# Machine-learning estimates (not calculations)

We ran ML-r2SCAN on RhTaS₄ (I4₁md) and found that its static dielectric constant is 28.2.

We ran ML-r2SCAN on CaIr3Si7 (P-1) and found that its plasma frequency is 2.35 eV.

When the (11-20) surface of Ir2O3 (R-3c) is calculated with ML-BEEF-vdW, on RPBE's structures, the adsorption energy of O by BEEF-vdW is 0.73 eV.

We ran ML-r2SCAN+rVV10 on amorphous Hf74Ge16Zr10 oxide (remark: a learned potential made the glass) and found that its Young's modulus is 136 GPa.